# Neural-network predictions for possibly hypothetical materials

Crystal & Space group & Theory & Absorptive part of the interband relative permittivity at 1.25 eV \\
\hline
Sr12Ta4Cu9Pd3 & Cmcm & ML-DFT-r2SCAN & 21.6 \\
HfRuMgN & P4/nmm & ML-DFT-r2SCAN & 19.6 \\
Y7V5Si & Imm2 & ML-DFT-r2SCAN & 29.1 \\
Mg8RhGa2 & C2/m & ML-DFT-r2SCAN & 34.3 \\
Hf4ZnPN2 & R3 & ML-DFT-r2SCAN & 31.2 \\
YV2W2 & I4/m & ML-DFT-r2SCAN & 31.0 \\
Ca5Pt2Au2 & Cmce & ML-DFT-r2SCAN & 22.9 \\
Ce3YAl8 & P3m1 & ML-DFT-r2SCAN & 36.5 \\
Sc2Zn4SnAl3 & P-4m2 & ML-DFT-r2SCAN & 34.9 \\
Pt6ScAl2 & Fmmm & ML-DFT-r2SCAN & 26.4 \\
Ba6Cu2Zn & Fmmm & ML-r²SCAN+rVV10 & 18.5 \\
NbAl & Cmcm & ML-DFT-r2SCAN & 30.4 \\
Zr2PdSn & P21/m & ML-DFT-r2SCAN & 23.8 \\
NbTiPd6 & P4/mmm & ML-DFT-r2SCAN & 33.4 \\
Ca2Pd3Ga2 & C2/m & ML-DFT-r2SCAN & 20.4 \\
Mg2Ag4Ga3Al & P-4m2 & ML-DFT-r2SCAN & 23.2 \\
ScSe4 & P4/mcc & ML-r²SCAN+rVV10 & 4.92 \\
ZrInGa2Ir2 & P-62m & ML-DFT-r2SCAN & 24.1 \\
rock-salt YbO & - & ML-DFT-r2SCAN & 10.8 \\
Mg8NiAg2 & C2/m & ML-DFT-r2SCAN & 25.1 \\
Ta2PtSe2SO3 & P6/mmm & ML-r²SCAN+rVV10 & 2.29 \\
NdNi4Si & P6/mmm & ML-DFT-r2SCAN & 34.5 \\
Mn2AsTe2 & R-3m & ML-r²SCAN+rVV10 & 24.7 \\
SrLa2Ni & Pnma & ML-DFT-r2SCAN & 30.4 \\